A fitted model's guesses for known or invented materials (not simulated directly)

Calculations on amorphous hafnium yttrium silicon lanthanum oxide (Y/(Hf+Y+Si+La) = 0.34, Si/(Hf+Y+Si+La) = 0.24, La/(Hf+Y+Si+La) = 0.05) with ML-r²SCAN (remark: a learned potential made the glass) yield an ε(0) of 15.2.
With ML-r²SCAN, we obtain for amorphous tungsten zinc boron tin oxide (Zn/(W+Zn+B+Sn) = 0.27, B/(W+Zn+B+Sn) = 0.22, Sn/(W+Zn+B+Sn) = 0.22) (remark: a learned potential made the glass) an ε(0) of 10.8.
With ML-r²SCAN, we obtain for amorphous Ti84La16 oxide (remark: a learned potential made the glass) an ε(0) of 30.8.
With ML-r²SCAN, we obtain for amorphous zirconium gallium hafnium oxide (Ga/(Zr+Ga+Hf) = 0.25, Hf/(Zr+Ga+Hf) = 0.21) (remark: a learned potential made the glass) an ε(0) of 19.8.
With ML-r²SCAN, we obtain for a-Se-Ge-As (32 at.% Ge and 9 at.% As, balance Se) (remark: a learned potential made the glass) an ε(0) of 10.8.
Calculations on amorphous As86Ga10Al4 oxide with ML-r²SCAN (remark: a learned potential made the glass) yield an ε(0) of 8.2.
With ML-r²SCAN, we obtain for amorphous Nb56Si32Ge12 oxide (remark: a learned potential made the glass) an ε(0) of 11.2.
With ML-r²SCAN, we obtain for amorphous silicon aluminum boron sodium oxide (Al/(Si+Al+B+Na) = 0.31, B/(Si+Al+B+Na) = 0.17, Na/(Si+Al+B+Na) = 0.09) (remark: a learned potential made the glass) an ε(0) of 5.04.
With ML-r²SCAN, we obtain for amorphous As41Sb15P8Te36 (remark: a learned potential made the glass) an ε(0) of 30.4.
Calculations on amorphous Ge37Sb7Te56 with ML-r²SCAN (remark: a learned potential made the glass) yield an ε(0) of 35.7.
With ML-r²SCAN, we obtain for amorphous Si64C27In9 oxide (remark: a learned potential made the glass) an ε(0) of 4.50.
Calculations on amorphous tantalum phosphorus silicon oxide (P/(Ta+P+Si) = 0.29, Si/(Ta+P+Si) = 0.11) with ML-r²SCAN (remark: a learned potential made the glass) yield an ε(0) of 11.5.
Calculations on amorphous silicon hafnium aluminum oxide (Hf/(Si+Hf+Al) = 0.28, Al/(Si+Hf+Al) = 0.1) with ML-r²SCAN (remark: a learned potential made the glass) yield an ε(0) of 6.67.
With ML-r²SCAN, we obtain for amorphous hafnium germanium tantalum aluminum oxide (Ge/(Hf+Ge+Ta+Al) = 0.36, Ta/(Hf+Ge+Ta+Al) = 0.12, Al/(Hf+Ge+Ta+Al) = 0.09) (remark: a learned potential made the glass) an ε(0) of 12.9.
With ML-r²SCAN, we obtain for amorphous indium tin zinc hafnium oxide (Sn/(In+Sn+Zn+Hf) = 0.19, Zn/(In+Sn+Zn+Hf) = 0.16, Hf/(In+Sn+Zn+Hf) = 0.09) (remark: a learned potential made the glass) an ε(0) of 16.2.
Calculations on a-HfAlON (26.4 at.% Hf, 14.2 at.% Al, 30.3 at.% O and 29.1 at.% N) with ML-r²SCAN (remark: a learned potential made the glass) yield an ε(0) of 19.6.
With ML-r²SCAN, we obtain for amorphous Si73Sn22In5 oxide (remark: a learned potential made the glass) an ε(0) of 5.70.
Calculations on a-SiYON (29.5 at.% Si, 10.4 at.% Y, 31.3 at.% O and 28.9 at.% N) with ML-r²SCAN (remark: a learned potential made the glass) yield an ε(0) of 10.2.
Calculations on a-Si-W (39 at.% W, balance Si, 2.631 g/cm3) with ML-r²SCAN (remark: a learned potential made the glass) yield an ε(0) of 18.7.
With ML-r²SCAN, we obtain for amorphous aluminum hafnium magnesium oxide (Al$_{0.79}$Hf$_{0.16}$Mg$_{0.05}$O$_{1.555}$) (remark: a learned potential made the glass) an ε(0) of 10.3.
With ML-r²SCAN, we obtain for a-LaHfON (24 at.% La, 16 at.% Hf, 44.5 at.% O and 15.6 at.% N) (remark: a learned potential made the glass) an ε(0) of 24.7.
With ML-r²SCAN, we obtain for amorphous Si91Zr9 oxynitride with 85% N (remark: a learned potential made the glass) an ε(0) of 9.3.
With ML-r²SCAN, we obtain for amorphous Al59Si27Hf14 oxynitride with 50% N (remark: a learned potential made the glass) an ε(0) of 10.8.
With ML-r²SCAN, we obtain for amorphous As49Ta28W23 oxide (remark: a learned potential made the glass) an ε(0) of 12.3.